Output of a DFT surrogate for materials that may not exist (not simulated directly):

[ML-HSE06 + spin-orbit coupling] interface of InxGa1−xP (x = 0.4375) with InxGa1−xAs (x = 0.3125), strained to Si0.75Ge0.25 (001) (remark: this method failed a lab check): VBO (In0.4375Ga0.5625P − In0.3125Ga0.6875As) = -0.6 eV
[ML-DD-RSH-CAM] HfAgKF6 (No. 149), V_F center (remark: further charges may be stable): ε(0/+) − Ev = 6.4 eV